Compound & Symmetry & Case & Method & Remark & Result \\
\hline
Ba2PtTe & Fm-3m & at 300 K & ML-r2SCAN & - & isotopically pure lattice thermal conductivity 1.48 W/(m K) \\
Al2InSb3 & Cc & carbon substituting for antimony (C_Sb) & ML-HSE06 & further charges may be stable & transition level above valence band (0/-1) 0.03 eV \\
Hf7MgO48Zr24 & P63/mmc & (0001) facet & ML-r2SCAN & - & surface energy 1.21 J/m² \\
In13.6Al8.4Sn6.6W6.3O65.1 glass & - & - & ML-r²SCAN+rVV10 & a learned potential made the glass & Young's modulus 104 GPa \\
Fr2PaF7 & C2/c & (10-1) surface, from the bulk band edges & ML-r2SCAN & - & ionization potential 7.74 eV \\
trigonal CaCd2As2 (0001) deposited on cubic Ar (100) & - & - & ML-r²SCAN+rVV10 with HSE06 band edges & - & valence offset (film less substrate) 6.84 eV \\
ilmenite-type CaSnO3 (0001) deposited on rhombohedral Al2O3 (0001), lattice match 2 & - & - & ML-r²SCAN+rVV10 with HSE06 band edges & - & valence offset (film less substrate) -0.24 eV \\
K3PoSe3Ta & R3m & - & ML-r²SCAN+rVV10 & - & mean electron effective mass 1.40 electron masses \\
Y3Ti3MoRhN10 & P63mc & (11-20) surface, from the bulk band edges & ML-r2SCAN & - & ionization potential 3.96 eV \\
Cu2Ga2STe3 & C2 & magnesium substituting for copper (Mg_Cu), in the growth that favours it most & ML-r²SCAN+rVV10 with HSE06 band edges & further charges may be stable & formation energy with Fermi level in mid gap 1.11 eV \\
Ni3AlO6 & R3 & (0001) surface & ML-r2SCAN & - & ionization potential 5.45 eV \\
AgCuSe (copper silver selenide) & Cm & neutral selenium vacancy (V_Se), Se-rich & ML-r²SCAN+D4 & - & formation energy 1.97 eV \\
AlBrHgTe & P3m1 & - & ML-r²SCAN+rVV10 & - & hole mass 0.62 m_e \\
Li3PO4 (trilithium phosphate) & I-42m & oxygen interstitial (O_i), in the growth that favours it most & ML-r²SCAN with HSE06 band edges & further charges may be stable & formation energy with Fermi level in mid gap 3.48 eV \\
Cl4Cs2F2Np & C2/m & chlorine vacancy (V_Cl) & ML-r²SCAN with HSE06 band edges & further charges may be stable & transition level above valence band (0/-1) 4.07 eV \\
amorphous Si72Sc24Al4 oxynitride with 35% N & - & - & ML-r2SCAN & a learned potential made the glass & predicted gap with tail states 3.15 eV \\
La2ZnSn6Pd10 & Immm & - & ML-r2SCAN & - & bulk modulus 115 GPa \\
HgMoNb2 & P4/nmm & (001) facet & ML-RPBE & - & adsorption energy of O by RPBE 1.98 eV \\
ordered Cd0.5Mg0.5S & Pcca & - & ML-r2SCAN & without LO-TO splitting & highest zone-center phonon frequency 366 cm⁻¹ \\
germanium-arsenic-tellurium glass (25 at.% Ge, 16 at.% As and 59 at.% Te) & - & - & ML-r²SCAN+rVV10 & a learned potential made the glass & density 5.31 g/cm³ \\
HfMnZn2 & Im-3m & - & ML-r2SCAN & - & resistivity at 300 K 24.8 μΩ cm \\
Sn3Ir on amorphous HfSiO4 & - & - & ML-r2SCAN & a learned potential made the glass; this method failed a lab check & effective work function 4.44 eV \\
Ca2TaVO6 & P21/c & - & ML-r²SCAN+U & - & mean electron effective mass 1.72 electron masses \\
cubic ZnS (110) deposited on cubic BaSnO3 (100) & - & - & ML-r²SCAN+rVV10 with HSE06 band edges & - & valence offset (film less substrate) 1.22 eV \\
SrHfO3/Sr0.5Ca0.5HfO3 on PbHf0.75Ti0.25O3(001) & - & - & an ML model of a dielectric-dependent hybrid + spin-orbit coupling & this method failed a lab check & electron barrier from the first layer into the second 0.05 eV \\
Ca4Zn4Se3S2O3 & C2/c & - & ML-r²SCAN+rVV10 & - & bulk modulus 68 GPa \\
ZnIn2Se4 & I-4 & In vacancy, in the growth that favours it most & ML-r²SCAN with HSE06 band edges & further charges may be stable & formation energy with Fermi level in mid gap 2.46 eV \\
amorphous C43H26As31 at 1.862 g/cm³ & - & - & ML-r²SCAN+rVV10 & a learned potential made the glass & Young's modulus 67 GPa \\
Si-Y-Zn-O glass (cation ratio Si:Y:Zn = 49:36:15) & - & - & ML-r²SCAN+rVV10 & a learned potential made the glass & Young's modulus 90 GPa \\
BaMn2Pt & Cmcm & (100) facet & ML-r2SCAN & - & surface energy 0.85 J/m² \\
Cr2O2Si7 & R-3m & - & ML-HSE06 & - & predicted band gap 0.87 eV \\
β-Al0.25Ga1.75O3/β-Al0.25Sc0.25Ga1.5O3 interface on a (001) β-Al0.75Ga1.25O3 substrate & - & - & an ML model of a dielectric-dependent hybrid + spin-orbit coupling & this method failed a lab check & hole barrier from the first layer into the second 0.00 eV \\